Formula	Space group	System	Theory	Migration energy ΔEm [eV]
NiSi2O5	P321, trigonal	vacancy-mediated nickel self-diffusion, ion charge: 2, path: the easiest	ML-HSE06 on a learned potential's paths	1.6
GaW4	I4/m, tetragonal	vacancy-mediated tungsten self-diffusion, path: the easiest	ML-r²SCAN on a learned potential's paths	2.3
Nb2MnNa4O9	Fmm2, orthorhombic	vacancy-mediated oxygen self-diffusion, ion charge: -2, path: the easiest	ML-r²SCAN+rVV10 on a learned potential's paths	0.8
GaBAs2	P-4m2, tetragonal	boron interstitial migration, ion charge: 3, path: the easiest	ML-HSE06 on a learned potential's paths	0.9
GaLi2BO4	I-4, tetragonal	vacancy-mediated oxygen self-diffusion, ion charge: -2, path: the easiest	ML-HSE06 on a learned potential's paths	1.2
Sc2RuZn	Fm-3m	Sc migration by the interstitial mechanism, path: the easiest	ML-r²SCAN on a learned potential's paths	0.3
Ag4Ti2K3CsTe8	Imma, orthorhombic	vacancy-mediated silver self-diffusion, ion charge: 1, path: the easiest	ML-r²SCAN on a learned potential's paths	0.6
Ni2SiO4	Fd-3m	Ni migration by the vacancy mechanism, charge: 2, path: the easiest	ML-HSE06 on a learned potential's paths	1.0
ZrLa2N3	P3m1, trigonal	vacancy-mediated nitrogen self-diffusion, path: the easiest	ML-r²SCAN on a learned potential's paths	2.0
CoPrTeO6	P-31c, trigonal	vacancy-mediated praseodymium self-diffusion, ion charge: 3, path: the easiest	ML-HSE06 on a learned potential's paths	3.1
Ti4SrO9	Pmmn, orthorhombic	vacancy-mediated strontium self-diffusion, ion charge: 2, path: the easiest	ML-r²SCAN on a learned potential's paths	1.6
AlAg3	Pmmn, orthorhombic	silver interstitial migration, path: the easiest	ML-r²SCAN on a learned potential's paths	0.0
Rh2YB	P6222, hexagonal	vacancy-mediated rhodium self-diffusion, path: the easiest	ML-r²SCAN on a learned potential's paths	1.9
HfCa4O6	R-3c, rhombohedral	vacancy-mediated oxygen self-diffusion, ion charge: -2, path: the easiest	ML-HSE06 on a learned potential's paths	0.5
LiTaO3	P-1	Li migration by the vacancy mechanism, charge: 3, path: the easiest	ML-r²SCAN on a learned potential's paths	0.8
Ta5C3N3	C2/m, monoclinic	nitrogen interstitial migration, path: the easiest	ML-r²SCAN on a learned potential's paths	1.4
In3GaAs4	P-43m, cubic	indium interstitial migration, ion charge: 3, path: the easiest	ML-r²SCAN on a learned potential's paths	0.8
Y4In2N	I4/mmm	N migration by the interstitial mechanism, path: the easiest	ML-r²SCAN on a learned potential's paths	1.2
Ga6AlY9Se6O18	Pbcn, orthorhombic	vacancy-mediated selenium self-diffusion, ion charge: -2, path: the easiest	ML-HSE06 on a learned potential's paths	1.2
Ru2LaP2	I4/mmm, tetragonal	vacancy-mediated lanthanum self-diffusion, path: the easiest	ML-r²SCAN on a learned potential's paths	2.7
Sc4SiC4	P63mc	Sc migration by the vacancy mechanism, charge: 3, path: the easiest	ML-r²SCAN on a learned potential's paths	1.6
Cr4In	I4/m	Cr migration by the vacancy mechanism, path: the easiest	ML-r²SCAN on a learned potential's paths	1.3
SnZrRa2O6	Fm-3m, cubic	vacancy-mediated zirconium self-diffusion, ion charge: 2, path: the easiest	ML-r²SCAN on a learned potential's paths	3.9
OsTaP	Pnma, orthorhombic	osmium interstitial migration, path: the easiest	ML-r²SCAN on a learned potential's paths	1.5
ZrSe3	P21/m, monoclinic	vacancy-mediated selenium self-diffusion, path: the easiest	ML-HSE06 on a learned potential's paths	1.3
RuCuLa2O6	P-1, triclinic	vacancy-mediated copper self-diffusion, ion charge: 2, path: the easiest	ML-r²SCAN+U on a learned potential's paths	1.2
Fe7Co	Fm-3m, cubic	vacancy-mediated iron self-diffusion, path: the easiest	ML-r²SCAN on a learned potential's paths	0.7
La2GaBiTe3O15	C2/c	La migration by the vacancy mechanism, charge: 3, path: the easiest	ML-r²SCAN on a learned potential's paths	2.9
Pt9Mn2Mg	P4/mmm, tetragonal	vacancy-mediated platinum self-diffusion, path: the easiest	ML-r²SCAN on a learned potential's paths	1.6
HgS	F-43m, cubic	mercury interstitial migration, ion charge: 2, path: the easiest	ML-HSE06 on a learned potential's paths	0.3
NbTaCTe2	P3m1, trigonal	vacancy-mediated niobium self-diffusion, path: the easiest	ML-r²SCAN on a learned potential's paths	2.9
CdHgTe2	Pmc21, orthorhombic	tellurium interstitial migration, path: the easiest	ML-r²SCAN+rVV10 on a learned potential's paths	0.1